Surrogate-model predictions for materials that may not exist (not simulated directly).

Calculations on glassy P46Se54 with ML-r²SCAN with HSE06's shift (remark: a learned potential made the glass; this method failed a lab check) yield an estimated Tauc-plot optical bandgap of 1.72 eV. Calculations on a Pb substitutional on Bi in Bi2CdSe2S2 in R-3m with ML-r²SCAN with HSE06 band edges (remark: further charges may be stable) yield a trap level E_t − E_v (0/-1) of 0.01 eV.